Estimates, from a fitted model

compound | ML-estimated lattice thermal conductivity κ_L [W/(m K)]
Bi2FeTm6: 2.71
CoSi0.92Ge0.08: 7.0
Nb0.731V0.129CoSb: 3.57
MnSrSi: 4.77
BiTiCaO: 2.60
PdZnSm: 2.35
Co2Sb: 4.11
BiCdCs: 0.84
Nd0.765Zr0.085Cd4Sb12: 0.69
Co3Fe3MnSb18As: 2.20
Bi3Ag3Ba2P30: 1.58
Ru4Os (No. 225): 24.0
Pd0.99In0.01Sb2: 3.57
Al0.2In0.8N: 40.7
Ag6In6Cs2Ge5S23: 0.94
AgLi2P: 1.59